Zr$_{2}$Ga on an AlN(10$\bar{1}$0) substrate by ML-r2SCAN meta-GGA => interface energy 1.52 J m-2
Mg$_{2}$VN$_{3}$ (Cmc2$_{1}$), Mo substitutional on vanadium by ML-HSE06 hybrid DFT (remark: further charges may be stable) => (+1/0) donor level above the valence band 2.41 eV
BaSiTeO$_{6}$ (P1) by ML-r2SCAN meta-GGA => κ$_{L}$ (avg., isotopically pure, 300 K, r2SCAN-BTE) 4.8 W/m·K
Ca$_{2}$GeSiN$_{4}$ (I$\bar{4}$), Ca-on-Ge antisite defect by ML-r²SCAN with HSE06 band edges (remark: further charges may be stable) => (+1/0) donor level above the valence band 1.06 eV
Ca$_{2}$ZnN$_{2}$(001) [I4/mmm] grown on TiO$_{2}$(110) [P4$_{2}$/mnm], fit 2 by ML-r²SCAN+rVV10 with HSE06 band edges => valence band offset (Ca$_{2}$ZnN$_{2}$ relative to TiO$_{2}$) 2.66 eV
melt-quenched amorphous SiTeSe (atomic ratio Si:Te:Se = 18:18:64) by ML-r²SCAN+rVV10 (remark: a learned potential made the glass) => ΔE$_{f}$ -0.18 eV atom⁻¹
LaAlO3 (Pnma), Al and La on each other's sites, charge: 0 by ML-r2SCAN meta-GGA => energy required to interchange two atoms on nearby lattice sites 7.72 eV
Sc14TaFe9Sn14Pd9 (C2/m) by ML-r2SCAN meta-GGA (remark: without LO-TO splitting) => highest Γ-point phonon frequency 273 cm^-1
a-Al$_{2}$O$_{3}$/crystalline Ta$_{3}$YN$_{4}$ interface, with 4.5 O/nm² at the interface by ML-r2SCAN meta-GGA (remark: a learned potential made the glass) => unrelaxed W$_{ad}$ 4.07 J m-2
Ra$_{6}$MgP$_{3}$H$_{15}$C$_{6}$O$_{9}$ (P3) by ML-r²SCAN+rVV10 => hole effective mass 3.09 m_0
V$_{6}$Ga$_{15}$Cu$_{5}$Ge$_{16}$ (P2/c) by ML-r2SCAN meta-GGA => rigidity modulus 62 GPa
zinc metastannate (R3c), Cl substitutional on Sn by ML-DD-RSH-CAM (remark: further charges may be stable) => (+1/0) donor level above the valence band 3.16 eV